Calculated results with some random noise added

{"compound": "Y3Al5O12", "space_group": "Ia-3d", "system": "Sn migration by the interstitial mechanism, garnet, charge +4", "method": "approximate r2SCAN", "remark": "r2SCAN's barrier changed by -0.30 eV from the smaller supercell to the larger, so it may not be converged in the cell's size; In r2SCAN a form with the displaced host atom further from the guest, or the host further rearranged, lies up to 0.2 eV below the lowest compact form", "migration barrier in all three dimensions [eV]": 1.12}
{"compound": "YOF", "space_group": "R-3m", "system": "Mg migration by the vacancy mechanism, rhombohedral, on Y's site, paired with a vacancy of Y, charge -4", "method": "approximate r2SCAN", "remark": "1 of the search's elastic bands or relaxations gave no result, which could hide a lower path; The guest and the vacancy have formal charges of one sign, so they may repel, and be kept together only by the definition", "energy barrier for migration within the (0 0 1) plane [eV]": 2.84}
{"compound": "HfSiO4", "space_group": "No. 141", "system": "diffusion of interstitial S, zircon-type, 2- charge state", "method": "approximate r2SCAN", "remark": "In r2SCAN a form with the displaced host atom further from the guest, or the host further rearranged, lies up to 0.7 eV below the lowest compact form", "ΔEm ([0 0 1] direction) [eV]": 0.11}
{"compound": "GaN", "space_group": "No. 186", "system": "diffusion of interstitial B, wurtzite, 3+ charge state", "method": "approximate r2SCAN", "energy barrier for migration within the (0 0 1) plane [eV]": 1.43}
{"compound": "Si2N2O", "space_group": "No. 36", "system": "diffusion of interstitial Cr, orthorhombic, 1+ charge state, unpaired electrons: 5", "method": "approximate r2SCAN", "ΔEm ([0 0 1] direction) [eV]": 0.19}
{"compound": "La2O3", "space_group": "No. 164", "system": "diffusion of interstitial In, hexagonal, 1+ charge state", "method": "approximate r2SCAN", "energy barrier for migration within the (0 0 1) plane [eV]": 1.41}
{"compound": "SiO2", "space_group": "No. 154", "system": "diffusion of interstitial B, α-quartz, 1- charge state", "method": "approximate r2SCAN", "remark": "The r2SCAN search in the smaller supercell gave a path whose top lies 0.4 eV above this path's highest saddle in that same cell", "migration barrier in all three dimensions [eV]": 2.24}
{"compound": "Ge", "space_group": "No. 227", "system": "diffusion of interstitial Br, diamond-cubic, 1+ charge state", "method": "approximate HSE06", "migration barrier in all three dimensions [eV]": 1.37}
{"compound": "MgO", "space_group": "No. 225", "system": "diffusion of interstitial Sn, rock-salt, 4+ charge state", "method": "approximate r2SCAN", "migration barrier in all three dimensions [eV]": 3.54}
{"compound": "SiC", "space_group": "No. 186", "system": "diffusion of interstitial S, 4H, neutral charge state", "method": "approximate r2SCAN", "energy barrier for migration within the (0 0 1) plane [eV]": 1.17}
{"compound": "HfO2", "space_group": "Pca21", "system": "Ta migration by the interstitial mechanism, polar orthorhombic, charge +2, unpaired electrons: 1", "method": "approximate r2SCAN", "remark": "r2SCAN's barrier changed by +0.33 eV from the smaller supercell to the larger, so it may not be converged in the cell's size", "ΔEm ([0 0 1] direction) [eV]": 2.17}
{"compound": "ZnTe", "space_group": "F-43m", "system": "As migration by the vacancy mechanism, zinc-blende, on Te's site, paired with a vacancy of Te, charge +1", "method": "approximate r2SCAN", "migration barrier in all three dimensions [eV]": 1.68}
{"compound": "AlAs", "space_group": "F-43m", "system": "H migration by the interstitial mechanism, zinc-blende, charge -1", "method": "approximate r2SCAN", "migration barrier in all three dimensions [eV]": 1.16}
{"compound": "TiO2", "space_group": "P42/mnm", "system": "La migration by the interstitial mechanism, rutile, charge +3", "method": "approximate HSE06", "remark": "The r2SCAN search in the smaller supercell gave a path whose top lies 0.3 eV above this path's highest saddle in that same cell; r2SCAN's barrier changed by -0.38 eV from the smaller supercell to the larger, so it may not be converged in the cell's size; In r2SCAN a form with the displaced host atom further from the guest, or the host further rearranged, lies up to 0.7 eV below the lowest compact form", "migration barrier in all three dimensions [eV]": 2.21}
{"compound": "CaF2", "space_group": "No. 225", "system": "diffusion of interstitial Mo, fluorite-type, 2+ charge state", "method": "approximate r2SCAN", "remark": "r2SCAN's barrier changed by -0.50 eV from the smaller supercell to the larger, so it may not be converged in the cell's size; The program warned of excitonic_instability at the lowest form or on the highest hop, so an electronic state may not be the lowest; At the highest saddle the closed shell isn't the lowest electronic state; If the spin changes on the way, to 2 unpaired electrons, the barrier in r2SCAN in the smaller cell could be as low as 3.77 eV; If the spin changes on the way, to 4 unpaired electrons, the barrier in r2SCAN could be as low as 2.74 eV; If the spin changes on the way, to 4 unpaired electrons, the barrier in HSE06 could be as low as 2.74 eV", "migration barrier in all three dimensions [eV]": 4.08}
{"compound": "WSe2", "space_group": "P63/mmc", "system": "N migration by the vacancy mechanism, bulk 2H, on Se's site, paired with a vacancy of Se, charge +1", "method": "approximate r2SCAN", "energy barrier for migration within the (0 0 1) plane [eV]": 3.41}